Estimates, from a fitted model

For each compound: ML-estimated thermal conductivity [W m⁻¹ K⁻¹]; ML-estimated rigidity [GPa]
CdOs2Nd2 | 11, 37
LiPO2 | 4.3, 21
Ti2LaRbO6 | 2.1, 77
Hf2GaGe3 | 13, 74
Pb3RbAs3 | 2.0, 11
PdLaSb | 1.8, 33
KGa6 | 19, 24
SrInPbS3F | 0.9, 27
La6Mn2S2Se15Ti3 | 0.8, 29
Zr0.83Ti0.17CoSb | 11, 80
cubic Zr3Sb4Pd3 (I-43d) | 3.0, 51
CsAgI2 | 0.26, 5.5
Ta0.985S1.9Te0.1 | 6.6, 33
Zr0.952Yb0.168Ir0.98Sb0.9 | 3.9, 66
ScNi0.95F0.05Si | 17, 77
YPdAs | 2.4, 49
rhombohedral Al2Te2O (R-3m) | 2.5, 15
MgO4Se | 5.2, 46
Zr0.25Hf0.75Si0.92Te | 20, 45
Zn1.8Ba0.2SiO4 | 3.7, 38
orthorhombic LaCuSCl2 (Cmcm) | 0.8, 23
AgDySeCl2 | 0.74, 17
Pt2Y2O7 | 6.7, 90
Li3CaBr5 | 1.0, 13